* melt-quenched amorphous Y0.53Zr0.24Nb0.23O1.85: ML-r²SCAN (remark: a learned potential made the glass) ε(0) 21.7
* melt-quenched amorphous Ta0.65Si0.18Ti0.17O2.33: ML-r²SCAN (remark: a learned potential made the glass) ε(0) 15.7
* In11Sb17Se72 glass: ML-r²SCAN (remark: a learned potential made the glass) ε(0) 20.6
* amorphous Hf88Se12 oxide: ML-r²SCAN (remark: a learned potential made the glass) ε(0) 18.1
* melt-quenched amorphous lanthanum oxynitride (N/(N+O) = 0.37): ML-r²SCAN (remark: a learned potential made the glass) ε(0) 28.0
* melt-quenched amorphous Si0.41Na0.34Ca0.16W0.09O1.42: ML-r²SCAN (remark: a learned potential made the glass) ε(0) 7.31
* melt-quenched amorphous As0.36Se0.28Ge0.19Al0.17: ML-r²SCAN (remark: a learned potential made the glass) ε(0) 14.8
* amorphous La45Fe29Cu26 oxide: ML-r²SCAN (remark: a learned potential made the glass) ε(0) 20.0